At the ML-r2SCAN level, amorphous As39Zn32In29 oxide (remark: a learned potential made the glass) shows an εs of 12.2.

At the ML-PBEsol level, monoclinic Ba₃CuSn₃ [C2/m, monoclinic] shows a modulus of rigidity (G) of 19.8 GPa.

According to ML-r2SCAN+rVV10, a hexagonal BaAl₅(101̄3) slab [P6/mmm, hexagonal] has a workfunction of 3.51 eV.

At the ML-r2SCAN level, rhombohedral Sn₈Zn(BO₃)₆ [R3̄, rhombohedral] shows a hole mass of 3.5 mₑ.

At the ML-r2SCAN level, amorphous SiO2/HfO2 with an oxide layer of 75% Nb and 25% Li (remark: a learned potential made the glass; this method failed a lab check; the HfO2 is largely crystalline) shows a Vth shift of -0.434 V.

According to ML-HSE06 with spin–orbit coupling, the InAs/In₀.₆₈₇₅Ga₀.₃₁₂₅As₀.₄₃₇₅Sb₀.₅₆₂₅ interface, pseudomorphic on GaAs(001) (remark: this method failed a lab check) has a CBM of In₀.₆₈₇₅Ga₀.₃₁₂₅As₀.₄₃₇₅Sb₀.₅₆₂₅ relative to InAs of 0.35 eV.

At the ML-r2SCAN level, a neutral vacant N site (Va_N) in orthorhombic TiBN₂ [Pca2₁, orthorhombic] (N-rich) shows a formation enthalpy of 3.68 eV.

According to ML-r2SCAN, monoclinic Cu₇Sb₄Pd₇ [C2/m, monoclinic] has an E_form of -0.18 eV/atom.

According to ML-r2SCAN, cubic BaTi₂Al₂₀ [Fd3̄m, cubic] has a modulus of rigidity (G) of 60 GPa.

According to ML-r2SCAN, a benitoite-type KCdP₃O₉(0001) slab has a surface formation energy of 0.70 J m-2.

According to ML-r2SCAN, rhombohedral Ba₆Ti₃Ni₂Sn₃Os₄ [R3m, rhombohedral] has a predicted Eg of 0.00 eV.

At the ML-r2SCAN level, the (Mo_Mn + Mn_Mo) defect complex in tetragonal MnMo₈ [I4/mmm, tetragonal] (charge: 0) shows a ΔE for site exchange of a nearby atom pair of 0.08 eV.